formula	symmetry	method	bulk resistivity at room temperature [μΩ cm]
MgCu2Ge	P63/mmc	ML-r2SCAN meta-GGA	13.1
ScNiAl	Pnma	ML-r2SCAN meta-GGA	32.0
BaMg2Sc2N5	P-42m	ML-r2SCAN meta-GGA	63
Zr3O2	Imm2	ML-r2SCAN meta-GGA	62
Sc3C2N	Immm	ML-PBEsol + spin-orbit coupling	23.4
Pt6AlSe2	I4mm	ML-r2SCAN meta-GGA	57
ZnPd3	I4/mmm	ML-r2SCAN meta-GGA	18.7
SrCaMgCu6	P1	ML-DFT (PBEsol)	12.9
CoRh6Ir5	Immm	ML-DFT (PBEsol)	22.1
Zr2Ta2C3	C2/m	ML-r2SCAN meta-GGA	20.2
Rh5Al3	P2_12_12	ML-r2SCAN meta-GGA	59
MnFeGe	P-62m	ML-DFT (PBEsol)	43.1